Approximate values from a learned model for real and hypothetical materials.

ML-r2SCAN run on Cu2MgZr5 [Immm, No. 71] finished: interband contribution to ε2 at 1.25 eV = 36.6
ML-r2SCAN run on PtRu3Y2 [R-3m, No. 166] finished: interband contribution to ε2 at 1.25 eV = 57.1
ML-r2SCAN run on ScLa2TiCo2 [Ibam] finished: interband contribution to ε2 at 1.25 eV = 24.3
ML-r2SCAN+rVV10 run on BiSnP [P3m1, No. 156] finished: interband contribution to ε2 at 1.25 eV = 27.9
ML-r2SCAN run on Au5Pt7Ta3Mg3 [C2/m, No. 12] finished: interband contribution to ε2 at 1.25 eV = 32.9
ML-r2SCAN run on Sc2Si3Ni4 [P-3m1, No. 164] finished: interband contribution to ε2 at 1.25 eV = 22.3
ML-r2SCAN run on CaCCu4 [Imm2] finished: interband contribution to ε2 at 1.25 eV = 20.6
ML-r2SCAN run on Ca2NbPt4Ga3 [P-4m2] finished: interband contribution to ε2 at 1.25 eV = 29.8